{"formula": "Sr0.5Pb0.5Zr0.5Sn0.5O3/SrSnO3 on KTaO3(001)", "xc": "an ML model of a dielectric-dependent hybrid+SOC", "remark": "this method failed a lab check", "ΔE_c (SrSnO₃ relative to Sr₀.₅Pb₀.₅Zr₀.₅Sn₀.₅O₃) [eV]": -1.0}
{"formula": "Sr2Y2Yb", "sg": "I4/mmm", "xc": "ML-DFT (r2SCAN)", "heat of formation [eV atom⁻¹]": 0.1}